glassy Fe-Ti-Hf-P (18 at.% Ti, 11 at.% Hf and 8 at.% P, balance Fe) | ML-DFT-r2SCAN (remark: a learned potential made the glass) | mass density (ρ): 8.0 g/cm³
Li2Ca2SiAs3Pd4Rh (space group R3m) | ML-DFT-r2SCAN | G-modulus: 33 GPa
junction between LaGa<sub>0.75</sub>Sc<sub>0.25</sub>O<sub>3</sub> and Sr<sub>0.5</sub>Ca<sub>0.5</sub>Sn<sub>0.25</sub>Ti<sub>0.75</sub>O<sub>3</sub>, pseudomorphic on KTaO<sub>3</sub>(001) | an ML model of a dielectric-dependent hybrid + SOC (remark: this method failed a lab check) | conduction band offset (Sr<sub>0.5</sub>Ca<sub>0.5</sub>Sn<sub>0.25</sub>Ti<sub>0.75</sub>O<sub>3</sub> relative to LaGa<sub>0.75</sub>Sc<sub>0.25</sub>O<sub>3</sub>): -2.5 eV
ZnGeN2 (space group Pna21), C on N's site | ML-DFT-HSE06 (remark: further charges may be stable) | transition level ε(-/0) measured from the VBM: 1.4 eV
S-Ag glass (26 at.% Ag, balance S) | ML-r2SCAN+rVV10 (remark: a learned potential made the glass) | E<sub>form</sub>: 0.1 eV/atom
PbTiO3/LaScO3 on SrZr0.5Ti0.5O3(001) | an ML model of a dielectric-dependent hybrid + SOC (remark: this method failed a lab check) | conduction band offset (LaScO<sub>3</sub> relative to PbTiO<sub>3</sub>): 2.8 eV
Rb<sub>2</sub>PbC<sub>2</sub>O<sub>6</sub> (space group No. 166) | ML-r2SCAN+U | K<sub>0</sub>: 46 GPa
ScAg<sub>4</sub>/InAs (110) metal-semiconductor junction | ML-DFT-r2SCAN | interfacial energy per unit area (γ<sub>int</sub>): 0.2 J/m^2